Neither calculated nor measured, every value below is a machine-learned model's estimate of what the named method would find. Some random noise has been added.

Estimated HSE | silicon (Si) containing interstitial Ni attached to the P3V complex | attachment energy (one extra neutral interstitial joining a neutral cluster, positive if bound) | 3.1 eV
Turning to the Bi(0001)/La2O3(0001) interface with an amount of Al equivalent to 3/4 ML (remark: not checked against measurements), the estimated r²SCAN relaxed work of separation (impurity left on the energetically preferred surface) amounts to about 0.4 J/m^2.
If estimated HSE is used for In on Ge's site next to P on Ge's site in diamond-cubic Ge (Fd-3m), the resulting binding energy E_b for neutral defects (positive if bound) is 1.3 eV.
Estimated segregation energy (dopant energy at the best interface site minus that inside the semiconductor) for the Si-on-Ge substitution sitting between the Hf5Si3 film and the Ge(111) surface (remark: an idealized interface) (estimated r²SCAN): about -0.17 eV.
With estimated HSE, the pair dissociation energy (energy needed to split the neutral pair into isolated neutral defects) for the Si-on-Se substitution adjacent to an extra Mn atom on the monolayer in 1L-WSe2 is 2.14 eV.
